None of the values below was calculated or measured; each is a machine-learned estimate of what the named method would yield. Some random noise has been added.

Using estimated HSE06, we find that the complex binding energy (sum of the two neutral formation energies minus that of the neutral pair) for GaAs (F-43m) with C substituting for As sitting right next to Mg at a site normally held by Ga is 0.42 eV.
According to estimated HSE06, the association energy (energy released on pairing, with all species neutral) for monolayer MoSe2 with Nb at a site normally held by Mo sitting right next to a vacant Mo site equals 0.68 eV.
When Zn substituting for B adjacent to one Cu atom in an interstitial position in zinc-blende BAs is treated with estimated HSE06, the binding energy (energy released when two neutral defects form a neutral pair) is about 2.37 eV.
Our estimated HSE06 estimate of the binding energy (separated minus paired, all defects neutral) for H at an interstitial site directly beside one Si atom in place of a host As atom in InGaAs2 (P-4m2) is 1.7 eV.
Modelling monolayer WS2 with Sb on the S sublattice sitting right next to the Si_W substitutional defect with estimated HSE06, one finds that the pair binding energy (neutral charge states, negative if unbound) is 1.12 eV.
System: a single Co interstitial and the Sc_i defect side by side in HfO2 (P21/c); functional: estimated HSE06; pair binding strength (energy by which the neutral pair lies below its separate neutral constituents): -0.11 eV.
The estimated HSE06 prediction for the pairwise binding energy of the H_O substitutional defect and the Zr interstitial on neighbouring sites in α-Al2O3 (remark: all defects neutral) is 2.7 eV.
Modelling SiC (P63mc) containing the Ti_i defect and a single Cu atom replacing Si as nearest neighbours (remark: all defects neutral) with estimated HSE06, one finds that the pairwise binding energy is 5.44 eV.
